* cubic SnAs4Se8 [F-43m, No. 216]: ML-r2SCAN meta-GGA r2SCAN electronic dielectric constant 13.7
* monoclinic Y2CaSe2S2 [C2/c, No. 15]: ML-r2SCAN meta-GGA r2SCAN electronic dielectric constant 5.57
* trigonal Na3P5O14 [P31m, No. 157]: ML-r2SCAN meta-GGA electronic dielectric constant 2.33
* rhombohedral Pt4Sn2Ti14Se5O35 [R-3, No. 148]: ML-r2SCAN meta-GGA electronic dielectric constant 6.97
* tetragonal ordered Sr4CaGe0.5Si2.5B2O14 [P-4, No. 81]: ML-r2SCAN meta-GGA electronic dielectric constant 2.96
* monoclinic Pt(H2MoO4)2·2H2O [P21/c, No. 14]: ML-r2SCAN+U+rVV10 and HSE06 electronic dielectric constant 3.31
* orthorhombic ZrCs2As2 [Ibam, No. 72]: ML-r2SCAN meta-GGA electronic dielectric constant 6.23
* monoclinic C7H10O6 [P21, No. 4]: ML-r2SCAN meta-GGA electronic dielectric constant 2.40
* monoclinic TiCuHoLaO6 [Pc, No. 7]: ML-HSE06, on the structure from r2SCAN+U electronic dielectric constant 4.82
* Tl2HgTe2 [Pbam]: ML-HSE06 hybrid DFT electronic dielectric constant 13.6
* cubic ZnY2O4 [Fd-3m, No. 227]: ML-HSE06 hybrid DFT electronic dielectric constant 3.66
* trigonal HgNbNaRbF9 [P31m, No. 157]: ML-HSE06 hybrid DFT electronic dielectric constant 2.16
* monoclinic Ca3ScSiAg4H18Rh3 [P21/c, No. 14]: ML-r2SCAN and r2SCAN+rVV10 electronic dielectric constant 8.5
* LiAlAgBTe4 [Pc]: ML-r2SCAN meta-GGA electronic dielectric constant 7.22
* trigonal SnBaTeO6 [P-31c, No. 163]: ML-HSE06 hybrid DFT electronic dielectric constant 3.13
* Be3WN4 [I-42m]: ML-r2SCAN meta-GGA electronic dielectric constant 5.75
* NaLiCd2F6 [R3]: ML-r2SCAN meta-GGA electronic dielectric constant 2.30
* monoclinic ZnBrO4H [Cc, No. 9]: ML-r2SCAN and r2SCAN+rVV10 electronic dielectric constant 2.97
* orthorhombic Cr8V4Sc2Sr3O24 [Cmcm, No. 63]: ML-HSE06 hybrid DFT electronic dielectric constant 5.10
* trigonal Ag2Li4PoTe2 [P-3m1, No. 164]: ML-r2SCAN meta-GGA electronic dielectric constant 7.25
* C17H12O3S [I4mm]: ML-HSE06 hybrid DFT electronic dielectric constant 2.95
* triclinic NiCaSi3O8 [P-1, No. 2]: ML-r2SCAN meta-GGA electronic dielectric constant 2.88
* rhombohedral FeIn3O6 [R-3, No. 148]: ML-r2SCAN and HSE06 electronic dielectric constant 4.32
* monoclinic RbCs5F6 [C2/m, No. 12]: ML-HSE06 hybrid DFT electronic dielectric constant 2.18